Estimated by a model fitted to DFT

a TiW (100) [Fd$\bar{3}$m] [bcc (100)]/LaCu$_2$ (0001) [P6/mmm] stack was studied in ML-estimated r2SCAN+rVV10, where its work of separation W$_{sep}$ equals 3.7 J/m^2.

a W (100) [Im$\bar{3}$m]/TiIr$_3$ (100) [Pm$\bar{3}$m] stack was studied in ML-estimated r2SCAN+rVV10, where its work of separation W$_{sep}$ equals 6.4 J/m^2.

a V$_3$Si (100) [Pm$\bar{3}$n]/GaSe (0001) [P$\bar{6}$m2] stack was studied in ML-estimated r2SCAN+rVV10 (remark: this method failed a lab check: work of separation), where its work of separation W$_{sep}$ equals 1.4 J/m^2.

a Nd (0001) [P6$_3$/mmc]/HfSi (110) [Pnma] stack was studied in ML-estimated r2SCAN+rVV10, where its work of separation W$_{sep}$ equals 2.4 J/m^2.

Within ML-estimated r2SCAN+rVV10, the Bi (0001)–CrB-type NbB (010) interface (remark: this method has passed no lab check, and failed one on pairs that react) is found to have a work of separation W$_{sep}$ of 1.7 J/m^2.

a Sm (0001) [P6$_3$/mmc]/La$_2$O$_2$Te (101) [I4/mmm] stack was studied in ML-estimated r2SCAN+rVV10 (remark: this method failed a lab check: work of separation), where its work of separation W$_{sep}$ equals 1.1 J/m^2.

a TiSi$_2$ (001) [Fddd]/YSe (100) [Fm$\bar{3}$m] stack was studied in ML-estimated r2SCAN+rVV10, where its work of separation W$_{sep}$ equals 1.8 J/m^2.

a Ta$_3$Al$_2$C (110) [P4$_1$32]/Ni (110) [Fm$\bar{3}$m] stack was studied in ML-estimated r2SCAN+rVV10, where its work of separation W$_{sep}$ equals 4.5 J/m^2.

Within ML-estimated r2SCAN+rVV10, a HfC (100) [Fm$\bar{3}$m]/FeNi (101) [P4/mmm] stack is found to have a work of separation W$_{sep}$ of 3 J/m^2.

Within ML-estimated r2SCAN+rVV10, a Zn (0001) [P6$_3$/mmc]/SrMg$_2$As$_2$ (0001) [P$\bar{3}$m1] stack (remark: this method failed a lab check: work of separation) is found to have a work of separation W$_{sep}$ of 1.1 J/m^2.

Within ML-estimated r2SCAN+rVV10, a Zr$_5$Al$_3$C (0001) [P6$_3$/mcm]/KNdS$_2$ (0001) [R$\bar{3}$m] stack (remark: this method failed a lab check: work of separation) is found to have a work of separation W$_{sep}$ of 0.7 J/m^2.

a Ba$_2$MgWO$_6$ (110) [Fm$\bar{3}$m]/CuGaS$_2$ (101) [I$\bar{4}$2d] stack was studied in ML-estimated r2SCAN+rVV10, where its work of separation W$_{sep}$ equals 0.6 J/m^2.